Machine-learning estimates, not calculations

beta-gallium(III) oxide, hydrogen at an interstitial site paired with manganese at an interstitial site; estimated HSE06; binding energy (positive if they attract) (Fermi level at the conduction band's bottom): 0.23 eV
cubic indium(III) oxide, fluorine replacing oxygen paired with iron at an interstitial site; ML-HSE06; binding energy (positive if they attract) (F_O(+1) + Fe_i(0) → F_O–Fe_i(+1)): 0.14 eV
alpha-aluminum oxide, iron replacing aluminum paired with nickel at an interstitial site; estimated HSE06 (remark: shallow levels aren't counted); transition level below conduction band (-2/-3): 0.14 eV
wurtzite gallium(III) nitride in P6$_3$mc, No. 186, indium replacing gallium paired with silicon replacing nitrogen; ML-predicted HSE06; binding energy (positive if they attract) (In_Ga(0) + Si_N(+5) → In_Ga–Si_N(+5)): 0.9 eV